# Neural-network predictions (not first-principles results)

| compound | space group | theory | coefficient of direct absorption for 589 nm light [per μm] |
|---|---|---|---|
| La6In2Cu4WO19 | P-1 | ML-r2SCAN shifted to the HSE06 gap | 0.0 |
| HgZn2Se3 | Cmc2_1 | ML-r2SCAN shifted to the HSE06 gap | 4.9 |
| Mg2Ga2Te3S2 | P-3m1 | ML-r2SCAN+rVV10 shifted to the HSE06 gap | 0.3 |
| Nd3SbO3 | C2/m | ML-r2SCAN shifted to the HSE06 gap | 11.0 |
| NaScS2 | R-3m | ML-r2SCAN+rVV10 shifted to the HSE06 gap | 0.0 |
| Na3InS3 | P2_1/c | ML-r2SCAN shifted to the HSE06 gap | 0.0 |
| HgTiPd(PO4)3 | R3c | ML-r2SCAN+U shifted to the HSE06 gap | 0.6 |
| Li8H10Pa2O3 | Cc | ML-r2SCAN+rVV10 shifted to the HSE06 gap | 8.8 |
| Na2BaO2 | Immm | ML-r2SCAN shifted to the HSE06 gap | 0.0 |
| CaBi2F12 | P-1 | ML-r2SCAN+rVV10 shifted to the HSE06 gap | 0.0 |
| ScTiPO6 | P-31c | ML-r2SCAN+U shifted to the HSE06 gap | 0.0 |
| Ca2Mg3Cd6Br2F20 | R-3m | ML-r2SCAN shifted to the HSE06 gap | 0.0 |
| Bi2SrZrO6 | R3 | ML-r2SCAN shifted to the HSE06 gap | 0.0 |
| FrAg2CuSe2 | C2/m | ML-r2SCAN+rVV10 shifted to the HSE06 gap | 0.0 |
| CdAl4P4Se | R3m | ML-r2SCAN shifted to the HSE06 gap | 0.0 |
| Cs2SeBr4Cl2 | I4/mmm | ML-r2SCAN+rVV10 shifted to the HSE06 gap | 0.0 |
| Ba6CeSe8 | Fm-3m | ML-r2SCAN shifted to the HSE06 gap | 0.0 |
| NH4VBP2O8(OH) | P2_1/c | ML-r2SCAN+U shifted to the HSE06 gap | 0.0 |
| Nd4C3O4 | P-1 | ML-r2SCAN shifted to the HSE06 gap | 1.5 |
| LiMnP2O7 | C2 | ML-r2SCAN+U shifted to the HSE06 gap | 0.0 |
| TiVO3 | Pnma | ML-r2SCAN+U shifted to the HSE06 gap | 40.3 |
| Ag3SbBr2Cl3F3 | P-1 | ML-r2SCAN+rVV10 shifted to the HSE06 gap | 1.3 |
| rubidium calcium tribromide | Pnma | ML-r2SCAN+rVV10 shifted to the HSE06 gap | 0.0 |
| K2SbCl3F2 | P-1 | ML-r2SCAN+rVV10 shifted to the HSE06 gap | 0.0 |